Surrogate-model predictions for possibly hypothetical materials (not first-principles results)

With ML-r2SCAN, we obtain for TaAl<sub>3</sub>Ir(10-2) surface in Pm, no. 6 an electron work function of 4.30 eV.